ML estimates for materials that may not exist

ML-r2SCAN+rVV10 run on Sn₀.₅₃Si₀.₃₃W₀.₁₄O₂.₁₄ glass (remark: a learned potential made the glass) finished: density = 5.01 g/cm³
ML-r2SCAN+rVV10 run on Hf₀.₅₂Zr₀.₂₈Al₀.₂O₁.₉ glass (remark: a learned potential made the glass) finished: density = 7.36 g/cm³
ML-r2SCAN+rVV10 run on hafnium yttrium silicon oxynitride glass (Y/(Hf+Y+Si) = 0.21, Si/(Hf+Y+Si) = 0.11, N/(N+O) = 0.5) (remark: a learned potential made the glass) finished: density = 8.31 g/cm³
ML-r2SCAN+rVV10 run on amorphous As45Sn30Ga25 oxide (remark: a learned potential made the glass) finished: density = 5.07 g/cm³
ML-r2SCAN+rVV10 run on Ge₀.₃₈Sb₀.₃₈Te₀.₂₄ glass (remark: a learned potential made the glass) finished: density = 5.75 g/cm³
ML-r2SCAN+rVV10 run on Ta₀.₅₂B₀.₃₅Si₀.₁₃O₂.₀₈₅ glass (remark: a learned potential made the glass) finished: density = 5.27 g/cm³
ML-r2SCAN run on amorphous Fe76Ta18C6 (remark: a learned potential made the glass) finished: density = 9.98 g/cm³
ML-r2SCAN+rVV10 run on Zr₀.₃₄P₀.₃₂In₀.₂₃Ga₀.₁₁O₁.₉₉ glass (remark: a learned potential made the glass) finished: density = 4.61 g/cm³
ML-r2SCAN+rVV10 run on Ag₀.₁₇Ge₀.₂₅Te₀.₃₂Se₀.₂₆ glass (remark: a learned potential made the glass) finished: density = 5.79 g/cm³
ML-r2SCAN run on amorphous Mo55W36Nb9 (remark: a learned potential made the glass) finished: density = 12.99 g/cm³
ML-r2SCAN+rVV10 run on amorphous Ag65Ta35 oxide (remark: a learned potential made the glass) finished: density = 8.31 g/cm³
ML-r2SCAN+rVV10 run on Bi₀.₆₉La₀.₃₁O₁.₅ glass (remark: a learned potential made the glass) finished: density = 7.50 g/cm³